# Properties predicted by machine learning for materials that may not exist

We ran ML-DFT-r2SCAN on a-Si0.49Al0.34Sc0.17O1.269N0.317 (remark: a learned potential made the glass) and found that its formation energy is -2.69 eV/atom. When amorphous Fe67B33 oxide is calculated with ML-DFT-r2SCAN (remark: a learned potential made the glass), the static dielectric constant is 10.8. We ran ML-r2SCAN+rVV10 on a ZrSiSe contact to 1L-WSi2N4 and found that its unrelaxed work of separation is 0.31 J/m². When a film of CuAu(101) on Sn-terminated orthorhombic perovskite-type CaSnO3(010) is calculated with ML-r2SCAN+rVV10 with HSE06 band edges, the electron barrier is 1.61 eV.